Crystal; Functional; Remark; Result
tetragonal Sr₃Ti₂O₇(001) on a cubic RbI(100) substrate; ML-r2SCAN+rVV10 with HSE06 band edges; -; band offset VBM(Sr₃Ti₂O₇) − VBM(RbI) 0.90 eV
amorphous Ga14Ge4Se59Te23; ML-r2SCAN+rVV10; a learned potential made the glass; Young's modulus of elasticity 19.6 GPa